Rough figures, taken from calculations and perturbed at random.

The approximate r2SCAN meta-GGA grain boundary segregation energy per defect for a 4-fold supercell of the copper Σ3(111) grain boundary containing an open-site vacancy and a compressed-site vacancy is -0.37 eV.
The entry for vacancy-assisted diffusion of substitutional rhenium on ruthenium sites in Ru (P63/mmc, #194, hcp) records the approximate r2SCAN meta-GGA diffusion activation energy as about 4.71 eV.
This section concerns Sb migration by the vacancy mechanism in AlAs (F-43m, zinc-blende, on As's site, paired with a vacancy of As, charge -1), whose maximum E_saddle among steps that move the dopant in approximate r2SCAN meta-GGA is 2.49 eV.
As for a vertical CdPSe3/ZrNI heterostructure of monolayers (remark: this method failed a lab check: barrier for holes), the barrier height for holes going from ZrNI to CdPSe3 with approximate r²SCAN+rVV10 with HSE06 band edges comes out at 0.3 eV.
Approximate r²SCAN (VASP, unrelaxed) Φ_Bn shift for wide sample 6 of an amorphous Ti0.50(Si,Ge)0.50 contact to Si0.5Ge0.5 with Se-for-Si substitution at film site 1 (coordination: 3 Ge, 1 Si): -0.4 eV.
Our approximate HSE06 hybrid DFT estimate of the migration barrier along [0 1 0] for vacancy-assisted diffusion of substitutional chlorine on oxygen sites in Ga2O3 (C2/m, #12, β-phase, 1+ charge state) is about 4.05 eV.
What does approximate r²SCAN+rVV10 with HSE06 band edges give for the barrier height for holes going from SnS2 to GeSe of a vertical GeSe/SnS2 heterostructure of monolayers (remark: unreliable, as it has next to no gap; this method failed a lab check: barrier for holes)? -1.87 eV.
With the approximate r²SCAN+rVV10 with HSE06 band edges functional, the barrier height for holes going from SiC to AlN for the 4H SiC(11-20)/hexagonal AlN(11-20) heterojunction works out to about 2.66 eV.
Checked the approximate HSE06 hybrid DFT E_bind for (P(Si)-v(Si)) (q = +1) from P(Si) (q = +1) + v(Si) (q = 0) (positive means attraction) for P on Si's site next to a vacancy of Si in 3C-SiC (F-43m) (remark: P_Si–v_Si(+1) can rearrange into a lower defect; P_Si–v_Si can rearrange into a lower defect; v_Si can rearrange into a lower defect) and got about 0.1 eV.
Approximate r2SCAN meta-GGA E_mig for 3D diffusion for boron interstitial migration in TeZn (F-43m, #216, zinc-blende, 1+ charge state): 0.8 eV.
Result for P in place of Ge or Si at the interface of Si0.5Ge0.5 on Si(001) (1.69×10¹⁴ per cm²) (remark: the alloy is an ordered stand-in), approximate HSE06 hybrid DFT level, segregation energy from bulk Si: 0.02 eV.
